Rough figures, taken from calculations and perturbed at random

{"formula": "monoclinic zirconia", "sg": "P21/c, no. 14", "case": "Ga_{Zr}-Ta_{Zr} complex", "xc": "approximate DFT-HSE06", "remark": "some electrons of Ga_Zr–Ta_Zr(-3) may be the host's own", "pair binding energy ((Ga_{Zr}–Ta_{Zr})[3−] from Ga_{Zr}[1−] + Ta_{Zr}[0] + 2 e⁻, positive if bound) [eV]": 0.27}
{"formula": "zincblende cadmium telluride", "sg": "F-43m, no. 216", "case": "Ga_{Cd}-In_{Cd} complex", "xc": "approximate DFT-HSE06", "pair binding energy ((Ga_{Cd}–In_{Cd})[0] from Ga_{Cd}[1+] + In_{Cd}[1+] + 2 e⁻, positive if bound) [eV]": 0.01}
{"formula": "cubic diamond (carbon)", "case": "Al_{C}-H_{i} complex", "xc": "approximate DFT-HSE06", "pair binding energy ((Al_{C}–H_{i})[2−] from Al_{C}[1−] + H_{i}[1−], positive if bound) [eV]": -1.23}
{"formula": "β-Ga2O3", "sg": "C2/m", "case": "Fe on Ga's site next to interstitial H", "xc": "approximate DFT-HSE06", "pair binding energy ((Fe_{Ga}–H_{i})[1+] from Fe_{Ga}[0] + H_{i}[1+], positive if bound) [eV]": -0.05}
{"formula": "α-quartz silica", "case": "Ge_{Si}-Ge_{Si} complex", "xc": "approximate DFT-HSE06", "pair binding energy ((Ge_{Si}–Ge_{Si})[0] from Ge_{Si}[0] + Ge_{Si}[0], positive if bound) [eV]": 0.15}
{"formula": "diamond cubic silicon", "sg": "Fd-3m, no. 227", "case": "Bi_{Si}-Bi_{Si} complex", "xc": "approximate DFT-HSE06", "pair binding energy (p-type limit, E_F = E_v, positive if bound) [eV]": -0.62}
{"formula": "hexagonal boron nitride", "case": "O_{N}-V_{B} complex", "xc": "approximate DFT-HSE06", "remark": "v_B(-3) may not be converged; v_B can rearrange into a lower defect", "pair binding energy (n-type limit, E_F = E_c, positive if bound) [eV]": 4.91}
{"formula": "InGaZnO4 (IGZO)", "sg": "P2/m, no. 10", "case": "N_{O}-Sn_{Ga} complex, an ordered alloy", "xc": "approximate DFT-HSE06", "pair binding energy (neutral defects, positive if bound) [eV]": 0.96}
{"formula": "m-hafnium oxide", "case": "C_{O}-Sn_{Hf} complex", "xc": "approximate DFT-HSE06", "pair binding energy ((C_{O}–Sn_{Hf})[2−] from C_{O}[2−] + Sn_{Hf}[0], positive if bound) [eV]": 0.31}
{"formula": "α-Al2O3", "sg": "R-3c", "case": "Ge on Al's site next to Mg on Al's site", "xc": "approximate DFT-HSE06", "pair binding energy ((Ge_{Al}–Mg_{Al})[0] from Ge_{Al}[1+] + Mg_{Al}[1−], positive if bound) [eV]": -0.01}
{"formula": "zincblende gallium arsenide", "sg": "F-43m, no. 216", "case": "In_{Ga}-Si_{As} complex", "xc": "approximate DFT-HSE06", "pair binding energy ((In_{Ga}–Si_{As})[1−] from In_{Ga}[0] + Si_{As}[1−], positive if bound) [eV]": -0.19}
{"formula": "2H-MoS2", "sg": "P63/mmc", "case": "W on Mo's site next to interstitial H", "xc": "approximate DFT-HSE06", "pair binding energy (E_F = E_v + E_g/2, positive if bound) [eV]": 0.04}
{"formula": "wurtzite AlN", "sg": "P63mc", "case": "B on Al's site next to interstitial N", "xc": "approximate DFT-HSE06", "pair binding energy ((B_{Al}–N_{i})[2+] from B_{Al}[1+] + N_{i}[1+], positive if bound) [eV]": 1.76}
{"formula": "α-quartz germanium dioxide", "sg": "P3121, no. 152", "case": "P_{Ge}-V_{Ge} complex", "xc": "approximate DFT-HSE06", "remark": "P_Ge–v_Ge(-3) may not be converged; P_Ge–v_Ge can rearrange into a lower defect; v_Ge(-4) may not be converged; v_Ge can rearrange into a lower defect", "pair binding energy ((P_{Ge}–V_{Ge})[3−] from P_{Ge}[1+] + V_{Ge}[4−], positive if bound) [eV]": 2.98}
{"formula": "2H-tungsten diselenide", "sg": "P63/mmc, no. 194", "case": "N_{Se}-Ta_{W} complex", "xc": "approximate DFT-HSE06", "pair binding energy (E_F = E_v + E_g/2, positive if bound) [eV]": -0.21}
{"formula": "diamond-cubic Ge", "sg": "Fd-3m", "case": "In on Ge's site next to a vacancy of Ge", "xc": "approximate DFT-HSE06", "pair binding energy ((In_{Ge}–V_{Ge})[2−] from In_{Ge}[1−] + V_{Ge}[1−], positive if bound) [eV]": 1.26}
{"formula": "4H-silicon carbide", "case": "Si_{C}-Ti_{Si} complex", "xc": "approximate DFT-HSE06", "pair binding energy ((Si_{C}–Ti_{Si})[0] from Si_{C}[0] + Ti_{Si}[0], positive if bound) [eV]": 0.1}
{"formula": "wurtzite beryllium oxide", "case": "B_{Be}-F_{O} complex", "xc": "approximate DFT-HSE06", "remark": "B_Be–F_O(-4) can rearrange into a lower defect; B_Be–F_O(-4) may not be converged; B_Be–F_O can rearrange into a lower defect", "pair binding energy ((B_{Be}–F_{O})[4−] from B_{Be}[3−] + F_{O}[1−], positive if bound) [eV]": 2.14}
{"formula": "beta-silicon nitride", "case": "Al_{Si}-O_{i} complex", "xc": "approximate DFT-HSE06", "pair binding energy (neutral defects, positive if bound) [eV]": 0.67}
{"formula": "zincblende zinc telluride", "case": "Al_{Zn}-Cl_{Te} complex", "xc": "approximate DFT-HSE06", "remark": "the host may rearrange around Al_Zn–Cl_Te(0); Al_Zn–Cl_Te can rearrange into a lower defect", "pair binding energy (neutral defects, positive if bound) [eV]": 1.54}
{"formula": "wurtzite ZnO", "sg": "P63mc", "case": "Sn on Zn's site next to a vacancy of Zn", "xc": "approximate DFT-HSE06", "pair binding energy ((Sn_{Zn}–V_{Zn})[2+] from Sn_{Zn}[2+] + V_{Zn}[0], positive if bound) [eV]": 1.17}
{"formula": "wurtzite gallium nitride", "sg": "P63mc, no. 186", "case": "B_{Ga}-Li_{Ga} complex", "xc": "approximate DFT-HSE06", "pair binding energy ((B_{Ga}–Li_{Ga})[2−] from B_{Ga}[0] + Li_{Ga}[2−], positive if bound) [eV]": 0.45}
{"formula": "zinc-blende SiGe", "sg": "F-43m", "case": "vacancy of Ge next to a vacancy of Si, an ordered alloy", "xc": "approximate DFT-HSE06", "remark": "v_Ge–v_Si can rearrange into a lower defect; v_Ge(0) can rearrange into a lower defect", "pair binding energy (p-type limit, E_F = E_v, positive if bound) [eV]": 1.61}
{"formula": "CuAu-I ordered In0.5Ga0.5As", "sg": "P-4m2, no. 115", "case": "Si_{In}-V_{In} complex, an ordered alloy", "xc": "approximate DFT-HSE06", "remark": "v_In can rearrange into a lower defect", "pair binding energy ((Si_{In}–V_{In})[0] from Si_{In}[1+] + V_{In}[1−], positive if bound) [eV]": 0.15}